# Properties predicted by machine learning

Cd₂O₁₄Ru₄STl₄ in #15, at 300 K by ML-DFT (r2SCAN) → lattice thermal conductivity κ_pure of isotopically pure material 0.9 W/(m·K)